Formula & Symmetry & System & Functional & Remark & Result \\
\hline
SrY2O4 & Cmce & - & ML-HSE06 hybrid DFT & - & predicted bandgap 4.7 eV \\
Hf2NbO6 & P63/mmc & - & ML-r2SCAN meta-GGA & - & unscreened plasma frequency 1.1 eV \\
triclinic Ag₂CoPdF₆ & P1̄, triclinic & - & ML-r²SCAN+U+rVV10 & - & bulk modulus B 76 GPa \\
monoclinic Ac₂Ho₃Be₆AlO₁₅(101̄) surface & C2, monoclinic & - & ML-r2SCAN meta-GGA & - & surface energy per unit area 1.4 J m-2 \\
InAlP (In content 31.25%)/In₀.₅Ga₀.₅As₀.₈₇₅P₀.₁₂₅, strained to InP (001) & - & - & ML-HSE06 + SOC & this method failed a lab check & conduction band offset E_c(In₀.₅Ga₀.₅As₀.₈₇₅P₀.₁₂₅) − E_c(In₀.₃₁₂₅Al₀.₆₈₇₅P) -0.4 eV \\
V3NiRh4 & Pmma & - & ML-r2SCAN meta-GGA & - & average linear thermal expansion coefficient at room temperature 9 ppm/°C \\
CaSn₀.₇₅Ge₀.₂₅O₃/K₀.₅Ag₀.₅NbO₃, strained to KTaO₃ (001) & - & - & an ML model of a dielectric-dependent hybrid + SOC & this method failed a lab check & valence band offset E_v(CaSn₀.₇₅Ge₀.₂₅O₃) − E_v(K₀.₅Ag₀.₅NbO₃) -1.0 eV \\
tetragonal BiF₅ & I4/m, tetragonal & - & ML-HSE06 hybrid DFT & - & optical dielectric constant 2.4 \\
orthorhombic CaThN₂ & Pbca, orthorhombic & Thᵢ, at the allowed chemical potentials that minimize its formation energy & ML-r²SCAN with HSE06 band edges & further charges may be stable & defect formation energy E^f for a mid-gap Fermi level 4.3 eV \\
R-3m KLuS2(10-14) on R-3m SrCN2(01-12) & - & - & ML-r²SCAN+rVV10 & this method failed a lab check & ideal work of separation 0.7 J m-2 \\
amorphous As59Se20Sn21 & - & - & ML-r²SCAN with HSE06's shift & a learned potential made the glass; this method failed a lab check & predicted optical band gap E_g from the Tauc plot 0.5 eV \\
monoclinic Ti₃ZrO₈ & P2/c, monoclinic & - & ML-HSE06 hybrid DFT & - & static dielectric constant 51 \\
monoclinic Ba₇Sb₄O(111̄) surface & C2/m, monoclinic & from the bulk band edges & ML-HSE06 hybrid DFT & - & ionization energy 3.1 eV \\
W₈₃Ni₁₇ glass & - & - & ML-r2SCAN meta-GGA & a learned potential made the glass & mass density ρ_m 16.6 g/cm^3 \\
tetragonal Y₂Ir₅GaB₂ & P4/mbm, tetragonal & - & ML-r2SCAN meta-GGA & - & predicted bandgap 0.0 eV \\
Pt(001) on NaTaO3(001) (orthorhombic perovskite structure) & - & - & ML-r²SCAN+rVV10 with HSE06 band edges & - & n-type SBH 1.0 eV \\
hexagonal AcFe₂H₆(101̄1) surface & P6/mmm, hexagonal & - & ML-r2SCAN meta-GGA & - & WF 3.4 eV \\
orthorhombic BaSrO₂ & Pnma, orthorhombic & Sr_Ba, at the allowed chemical potentials that minimize its formation energy & ML-r²SCAN with HSE06 band edges & further charges may be stable & defect formation energy E^f for a mid-gap Fermi level 0.0 eV \\
cubic CaSe(110) surface & F4̄3m, cubic & - & ML-r2SCAN meta-GGA & - & ionization energy 5.4 eV \\
cubic MgSe & F4̄3m, cubic & single Mg ↔ Se site swap, charge: 0 & ML-r2SCAN meta-GGA & - & site-exchange energy for two neighboring atoms 8.5 eV \\
In₂O₃-Ga₂O₃-ZnO-GeO₂ glass (30.1 mol% GeO₂, 19.9 mol% In₂O₃ and 17.1 mol% Ga₂O₃, balance ZnO) & - & - & ML-r²SCAN+rVV10 & a learned potential made the glass & E 96 GPa \\
Zr₀.₆Te₀.₄O₂ glass & - & - & ML-r2SCAN meta-GGA & a learned potential made the glass & static dielectric constant 19 \\
Ba2Hf7O16 & R-3 & O vacancy & ML-DD-RSH-CAM & further charges may be stable & donor level (+/0) above E_v 4.9 eV \\
S₄₉Te₄₈Sb₃ glass & - & - & ML-r²SCAN+rVV10 & a learned potential made the glass & energy of formation 0.1 eV atom⁻¹ \\